{"formula": "face-centered cubic silver", "case": "isolated Sb solute atom", "xc": "ML-r2SCAN", "heat of solution ΔH_sol from the pure element [eV]": 0.2}